# A fitted model's guesses (not simulated directly)

We ran ML-DFT (r2SCAN) on Mg1 Rh1 Si2 (Cmcm, no. 63) and found that its solar absorptance of an opaque sample is 47.7 %.
We ran ML-DFT (r2SCAN) on Ag2 Ge2 Sc1 (P4/nmm, no. 129) and found that its solar absorptance of an opaque sample is 38.1 %.
We ran ML-DFT (r2SCAN) on Cu1 La1 Mg1 Ni1 (R3m, no. 160) and found that its solar absorptance of an opaque sample is 37.8 %.
We ran ML-DFT (r2SCAN) on Al2 Ir1 Pt7 (I4/mmm, no. 139) and found that its solar absorptance of an opaque sample is 32.5 %.
We ran ML-DFT (r2SCAN) on Co4 Hf1 Mn2 Sc1 (P4mm, no. 99) and found that its solar absorptance of an opaque sample is 48.3 %.
We ran ML-DFT (r2SCAN) on La2 Nb1 Pd1 (Pmmn, no. 59) and found that its solar absorptance of an opaque sample is 38.4 %.
When Ga3 La3 Pd2 Rh1 (P6̄2m, no. 189) is calculated with ML-DFT (r2SCAN), the solar absorptance of an opaque sample is 43.3 %.
When La2 Rh1 Sr1 (Pca2₁, no. 29) is calculated with ML-DFT (r2SCAN), the solar absorptance of an opaque sample is 43.6 %.